Estimated by a model fitted to DFT

According to ML-r2SCAN+rVV10, orthorhombic InSbS$_3$(001) on a tetragonal Ag$_2$ZnSnS$_4$(110) substrate has a W$_{sep}$ of 0.27 J m-2.
At the ML-r2SCAN+rVV10 level, orthorhombic YGe$_3$(010) on an orthorhombic PtGe(001) substrate shows a W$_{sep}$ of 2.43 J m-2.
At the ML-r2SCAN+rVV10 level, orthorhombic PtSi(011) on a tetragonal RbAgO(110) substrate (remark: this method failed a lab check: work of separation) shows a W$_{sep}$ of 0.66 J m-2.
According to ML-r2SCAN+rVV10, cubic Co$_2$MnAl(100) on a monoclinic CuAl(001) substrate has a W$_{sep}$ of 4.08 J m-2.
According to ML-r2SCAN+rVV10, Fm-3m Ag(110) on Fm-3m SrSe(100) (remark: this method failed a lab check: work of separation) has a W$_{sep}$ of 0.74 J m-2.
According to ML-r2SCAN+rVV10, monoclinic Hf$_2$Te(100) on a trigonal TiTe$_2$(0001) substrate has a W$_{sep}$ of 1.01 J m-2.
At the ML-r2SCAN+rVV10 level, P213 RuSi(100) on F-43m AgI(100) shows a W$_{sep}$ of 1.29 J m-2.
At the ML-r2SCAN+rVV10 level, hexagonal Hf(10$\bar{1}$1) on a cubic MgAu(100) substrate shows a W$_{sep}$ of 3.4 J m-2.
At the ML-r2SCAN+rVV10 level, monoclinic Ni$_3$Sn$_4$(100) on a rhombohedral RbTmO$_2$(10$\bar{1}$1) substrate (remark: this method failed a lab check: work of separation) shows a W$_{sep}$ of 1.19 J m-2.
According to ML-r2SCAN+rVV10, tetragonal MgH$_2$(100) on a monoclinic Ga$_2$O$_3$(100) substrate has a W$_{sep}$ of 1.08 J m-2.
At the ML-r2SCAN+rVV10 level, cubic Li(110) on a tetragonal V$_5$Si$_3$(100) substrate shows a W$_{sep}$ of 2.21 J m-2.
At the ML-r2SCAN+rVV10 level, TiSi$_2$(021) (Cmcm) on a tetragonal CuBSe$_2$(101) substrate (remark: this method failed a lab check: work of separation) shows a W$_{sep}$ of 1.61 J m-2.
At the ML-r2SCAN+rVV10 level, cubic Cu(111) on a tetragonal AgInSe$_2$(101) substrate (remark: this method failed a lab check: work of separation) shows a W$_{sep}$ of 1.46 J m-2.
According to ML-r2SCAN+rVV10, cubic TbZn(110) on a tetragonal ZnGeAs$_2$(110) substrate (remark: this method failed a lab check: work of separation) has a W$_{sep}$ of 1.92 J m-2.
According to ML-r2SCAN+rVV10, Fm-3m HfO2(111) on Pnnm OsAs2(010) has a W$_{sep}$ of 0.81 J m-2.
According to ML-r2SCAN+rVV10, cubic YH$_2$(110) on a hexagonal CrSi$_2$(10$\bar{1}$0) substrate (remark: this method failed a lab check: work of separation) has a W$_{sep}$ of 2.48 J m-2.
At the ML-r2SCAN+rVV10 level, TaN(10$\bar{1}$0) (P$\bar{6}$2m) on a trigonal Sm$_2$O$_2$S(0001) substrate (remark: this method failed a lab check: work of separation) shows a W$_{sep}$ of 2.52 J m-2.
According to ML-r2SCAN+rVV10, tetragonal MnPt(110) on a tetragonal Cu$_2$S(100) substrate (remark: this method failed a lab check: work of separation) has a W$_{sep}$ of 1.88 J m-2.
At the ML-r2SCAN+rVV10 level, cubic CdSe(100) on a trigonal HfS$_2$(0001) substrate shows a W$_{sep}$ of 0.27 J m-2.
At the ML-r2SCAN+rVV10 level, orthorhombic TaVO$_5$(010) on a hexagonal InN(0001)A substrate shows a W$_{sep}$ of 1.8 J m-2.
According to ML-r2SCAN+rVV10, Pnnm FeSe2(010) on R-3c AlF3(10-14) has a W$_{sep}$ of 0.78 J m-2.
According to ML-r2SCAN+rVV10, cubic PdAs$_2$(111) on a hexagonal Ta$_3$AlC$_2$(0001) substrate has a W$_{sep}$ of 3.51 J m-2.
According to ML-r2SCAN+rVV10, orthorhombic AuSn$_4$(010) on a hexagonal La(0001) substrate has a W$_{sep}$ of 2.72 J m-2.
According to ML-r2SCAN+rVV10, cubic PrCd(111) on a tetragonal Ti$_5$Si$_4$(001) substrate has a W$_{sep}$ of 2.62 J m-2.
At the ML-r2SCAN+rVV10 level, orthorhombic RuB$_2$(001) on a cubic HfIr$_3$(111) substrate shows a W$_{sep}$ of 4.52 J m-2.
At the ML-r2SCAN+rVV10 level, hexagonal Ta$_2$AlC(0001) on a hexagonal MgB$_2$(0001) substrate shows a W$_{sep}$ of 8.21 J m-2.
At the ML-r2SCAN+rVV10 level, trigonal CaMg$_2$Bi$_2$(0001) on a cubic Ge(111) substrate shows a W$_{sep}$ of 1.21 J m-2.
According to ML-r2SCAN+rVV10, cubic Fe$_3$Si(110) on a cubic SiGe(110) substrate (remark: this method failed a lab check: work of separation) has a W$_{sep}$ of 2.74 J m-2.
According to ML-r2SCAN+rVV10, Ta(110) on a WSi$_2$(110) substrate (remark: this method has passed no lab check, and failed one on pairs that react) has a W$_{sep}$ of 4.96 J m-2.
According to ML-r2SCAN+rVV10, P-31m Ta2N(0001) on Pm-3m MgAg(110) has a W$_{sep}$ of 3.05 J m-2.
According to ML-r2SCAN+rVV10, cubic CuS$_2$(100) on an orthorhombic BaSiO$_3$(001) substrate (remark: this method failed a lab check: work of separation) has a W$_{sep}$ of 0.42 J m-2.
At the ML-r2SCAN+rVV10 level, Ce(001) on a Li$_2$SiO$_3$(100) substrate (remark: this method failed a lab check: a work of adhesion's change between two substrates) shows a W$_{sep}$ of 0.85 J m-2.